Machine-learning estimates, not calculations

[ML-r²SCAN+rVV10] Fm-3m NaCl(100) on P4/nmm Bi2OS2(001): ideal work of separation (W_sep) = 0.51 J m⁻²
[ML-r²SCAN+rVV10] ScSe(100) on top of Ti2C(100): ideal work of separation (W_sep) = 1.53 J m⁻²
[ML-r²SCAN+rVV10] CuSe2(010) on top of MgAl2C2(0001) (remark: this method failed a lab check: work of separation): ideal work of separation (W_sep) = 0.94 J m⁻²
[ML-r²SCAN+rVV10] NiAl(110) on Mo-ended MoB2(0001) (rhombohedral MoB2 structure) (remark: this method has passed no lab check, and failed one on pairs that react): separation work = 4.17 J m⁻²